Output of a DFT surrogate (not simulated directly).

We ran ML-r2SCAN+rVV10 with HSE06 band edges on the orthorhombic LaAsTe(100)/fluorite-type HgF2(111) interface and found that its VBM of LaAsTe relative to HgF2 is 2.7 eV.
When Ag3InO8V2 (R3, rhombohedral) is calculated with ML-r2SCAN, the r2SCAN-calculated ε_inf is 4.8.
We ran ML-HSE06+SOC on In0.625Ga0.375P0.625Sb0.375/In0.3125Al0.6875As on AlAs0.5625Sb0.4375(110) (remark: this method failed a lab check) and found that its CBM of In0.3125Al0.6875As relative to In0.625Ga0.375P0.625Sb0.375 is 0.3 eV.
When a crystalline NbZr gate on a-Al2O3, with 4.5 O/nm² at the interface is calculated with ML-r2SCAN (remark: a learned potential made the glass; this method failed a lab check), the gate electrode EWF is 3.7 eV.
We ran ML-HSE06+SOC on the GaAs/InP1−xAsx (x = 0.125) heterojunction, strained to GaAs (001) (remark: this method failed a lab check) and found that its CBM of InP0.875As0.125 relative to GaAs is -0.2 eV.
We ran ML-r2SCAN on the (11-29) surface of Sm2Co5Nb2 (R-3m) and found that its surface energy γ is 1.8 J/m².
When PbHfO3/K0.5Ag0.5NbO3 on Ba0.5Sr0.5Hf0.25Sn0.75O3(001) is calculated with an ML model of a dielectric-dependent hybrid+SOC (remark: this method failed a lab check), the CBM of K0.5Ag0.5NbO3 relative to PbHfO3 is -1.2 eV.
We ran ML-r2SCAN+rVV10 on InSr (Pm-3m, cubic) and found that its modulus of rigidity is 20 GPa.
We ran ML-r2SCAN+rVV10 on glassy Hf-Bi-Si-O (cation ratio Hf:Bi:Si = 68:16:16) (remark: a learned potential made the glass) and found that its ΔE_form is -3.3 eV/atom.
We ran ML-r2SCAN+rVV10 on ML PtTe2 contacted by CuZn(110) and found that its unrelaxed work of adhesion is 1.0 J/m².
We ran ML-r2SCAN+rVV10 and HSE06 on AgRh2F12 (P-1) and found that its ε∞ is 3.7.
We ran ML-HSE06 on V_H in AlBaH6K (F-43m, cubic) (remark: further charges may be stable) and found that its (−/0) CTL above the VBM is 3.6 eV.